Estimated by a model fitted to DFT

monoclinic Hf2Te(001) on top of cubic BeSe(110)
functional: surrogate r2SCAN+rVV10
remark: this method failed a lab check: work of separation
separation work: 0.47 J/m²

fcc Au(110) on top of rhombohedral MoB2(01-12)
functional: surrogate r2SCAN+rVV10
separation work: 2.81 J/m²

Pm-3n Nb3Pt(111) on Fddd TiSi2(010)
functional: surrogate r2SCAN+rVV10
separation work: 4.13 J/m²

Ni(111) in contact with N-ended Ta2N(0001)
functional: surrogate r2SCAN+rVV10
remark: this method has passed no lab check, and failed one on pairs that react
ideal work of separation (W_sep): 3.09 J/m²